- Pm-3m ErMg(100) on Pnma Mg2SiO4(100): ML-r²SCAN+rVV10 with HSE06 band edges (remark: this method failed a lab check; 4f levels left out) electron barrier height 1.29 eV
- WC(101̄0) (P6̄m2)/Ga₂AsP(100) (P4̄m2) [zincblende (110)]: ML-r²SCAN+rVV10 with HSE06 band edges (remark: this method failed a lab check) electron barrier height 0.57 eV
- Ag(100) (Fm3̄m)/Sc₂Se₃(111) (Fddd): ML-r²SCAN+rVV10 with HSE06 band edges (remark: this method failed a lab check) electron barrier height 0.22 eV
- ThTe(111) (Pm3̄m)/NiTiO₃(0001) (R3̄): ML-r²SCAN+rVV10 with HSE06 band edges (remark: this method failed a lab check) electron barrier height 0.71 eV
- YbHg(110) (Pm3̄m)/AlN(112̄0) (P6₃mc): ML-r²SCAN+rVV10 with HSE06 band edges (remark: this method failed a lab check) electron barrier height 2.70 eV
- HfSi(001) (Pnma)/Ca₃SiO(001) (Pnma): ML-r²SCAN+rVV10 with HSE06 band edges (remark: this method failed a lab check) electron barrier height 0.71 eV
- Ni(110) (Fm3̄m)/SnO₂(110) (Fm3̄m), coincidence cell 2: ML-r²SCAN+rVV10 with HSE06 band edges (remark: this method failed a lab check) electron barrier height -0.09 eV
- P-6m2 WC(11-20) on Pmn21 Ag3PSe4(010): ML-r²SCAN+rVV10 with HSE06 band edges (remark: this method failed a lab check) electron barrier height 0.85 eV
- NbSb₂(201̄) (C2/m)/Sb₂Se₃(100) (Pnma): ML-r²SCAN+rVV10 with HSE06 band edges (remark: this method failed a lab check) electron barrier height 0.50 eV
- TaB₂(101̄1) (P6/mmm)/Sr₂Sn(100) (Pnma): ML-r²SCAN+rVV10 with HSE06 band edges (remark: this method failed a lab check) electron barrier height 0.35 eV
- I-43d Cu15Si4(100) on P42/nmc ZrO2(100): ML-r²SCAN+rVV10 with HSE06 band edges (remark: this method failed a lab check) electron barrier height 1.75 eV
- TaC(100) (Fm3̄m)/BaTiO₃(100) (Amm2): ML-r²SCAN+rVV10 with HSE06 band edges (remark: this method failed a lab check) electron barrier height 0.24 eV
- Pm-3m Ti3AlN(110) on F-43m CuI(110): ML-r²SCAN+rVV10 with HSE06 band edges (remark: this method failed a lab check) electron barrier height 1.21 eV
- HfN(100) (Fm3̄m)/HfMo₂O₈(001) (C2/c): ML-r²SCAN+rVV10 with HSE06 band edges (remark: this method failed a lab check) electron barrier height 0.46 eV
- Fm-3m Pd(110) on Cmce KO(111): ML-r²SCAN+rVV10 with HSE06 band edges (remark: this method failed a lab check) electron barrier height 3.07 eV
- HfB₂(112̄0) (P6/mmm)/GaN(112̄0) (P6₃mc): ML-r²SCAN+rVV10 with HSE06 band edges (remark: this method failed a lab check) electron barrier height 0.62 eV